Estimates, from a fitted model

For each compound: ML-estimated energy gap [eV]; ML-estimated melting point [kelvin]; ML-estimated elastic modulus [GPa]; ML-estimated dielectric constant; ML-estimated indentation hardness [HV]
C0.92N0.08 | 2.1 1800 238 5.9 3750
Na0.64K0.36AsSe2 | 1.9 690 25.5 13.4 75
Sr4Ge3S9Cl2 | 2.9 1200 47.7 9.6 215
LiNb3Hf4O12 | 1.6 2100 220 18.2 1363
Ti0.99Mn0.01Se2 | 0.09 1400 55 62 140
Na4GaSbO6 | 4.0 1500 122 10.0 396
CoLi2Ge2Se6 | 1.7 930 39.9 9.9 236
BaMo0.25Cr0.75O4 | 2.6 1400 45.5 10.4 254
CaWO3 | 0.59 2000 215 18.9 1095
Ca2Sc0.2Co0.8SbO6 | 2.2 1900 208 16.0 1028
Si3P4 | 1.3 1400 110 13.4 875
Ir0.43Mo0.57O3 | 1.5 880 69 17.1 438
AgRbAlSe4 | 1.9 910 26.2 9.6 127
Ge0.62Sn0.38S | 1.4 900 48.3 24.9 98
Cu0.9Ca2.1O4P | 3.1 1600 110 10.9 544
Cs2.7Rb0.3Nb9Te4O32 | 3.3 1400 105 51 527